Surrogate-model predictions

{"formula": "ferroelectric orthorhombic hafnium(IV) oxide", "case": "Ba_Hf-Mg_Hf associate", "xc": "ML-HSE06", "pair binding energy (EF = Ev + Eg/2, > 0 is attractive) [eV]": -0.3}
{"formula": "4H-carborundum", "case": "Mg_C-F_i associate", "xc": "ML-predicted HSE06", "pair binding energy (Mg_C (q = -1) + F_i (q = -1) → (Mg_C–F_i) (q = -2), > 0 is attractive) [eV]": 0.79}